Values estimated by a neural network (not calculations).

orthorhombic Ti₆Au₅Sb (space group Immm, #71) by ML-r²SCAN => plasma frequency 3.55 eV
CoTi4Te8 (space group C2/m) by ML-r2SCAN+rVV10 => plasma frequency 1.79 eV
cubic Pr₆Zn₂₃Ir (space group Fm3̄m, #225) by ML-r²SCAN => plasma frequency 2.55 eV
orthorhombic Pr₄ZnSi₃ (space group Pmm2, #25) by ML-r²SCAN => plasma frequency 2.48 eV
tetragonal CaPt₃Si (space group I4mm, #107) by ML-r²SCAN => plasma frequency 3.94 eV
rhombohedral LaYSeAu (space group R3m, #160) by ML-r²SCAN => plasma frequency 2.92 eV
Ta3Mo3Pt6Rh7 (space group Pmmm) by ML-r²SCAN => plasma frequency 3.85 eV
Mo5Ru4Ni (space group P4/mmm) by ML-r²SCAN => plasma frequency 6.25 eV